Tc₂Gd₅O₁₂ [P2₁/c, monoclinic] by ML-r²SCAN => hole mass 9 m₀
o-P₂O₅ by ML-r²SCAN => hole mass 10 m₀
Re₃TlSe₃ICl₂ [P1̄, triclinic] by ML-r2SCAN+rVV10 => hole mass 2.5 m₀
Y₂Be₃H₂O₅ [Imm2, orthorhombic] by ML-r²SCAN => hole mass 1.3 m₀
NbBaCsS₄ [I4̄m2, tetragonal] by ML-r²SCAN => hole mass 1.5 m₀
IrKCs₂F₆ [P6₃/mmc, hexagonal] by ML-r²SCAN => hole mass 35 m₀
HgGe₂S₄ [I4/m, tetragonal] by ML-r2SCAN+rVV10 => hole mass 1.1 m₀
PtTiCl6 [I4122] by ML-r2SCAN+U+rVV10 => hole mass 4 m₀
SrCaYRuO6 [P21] by ML-r²SCAN => hole mass 6 m₀
Tl₂SbF₅ [Cmcm, orthorhombic] by ML-r2SCAN+rVV10 => hole mass 2.1 m₀
K₂B₄O₉H₄ [Pbcn, orthorhombic] by ML-r²SCAN => hole mass 17 m₀
Sn₇CdTl₈P₈O₃₂ [C2/c, monoclinic] by ML-r²SCAN => hole mass 4 m₀
CaH₂Te₂O₆ [P1̄, triclinic] by ML-r2SCAN+rVV10 => hole mass 3 m₀
NbInBa₂O₆ [P4mm, tetragonal] by ML-r²SCAN => hole mass 1.5 m₀
Zn2ScGa3S8 [P1] by ML-r2SCAN+rVV10 => hole mass 1.3 m₀
Sb₂O₂BrCl [P4mm, tetragonal] by ML-r2SCAN+rVV10 => hole mass 1.0 m₀